ML-r2SCAN gives B$_{5}$La$_{2}$Os$_{3}$ (100) [C2, No. 5] a work function Φ of 2.74 eV.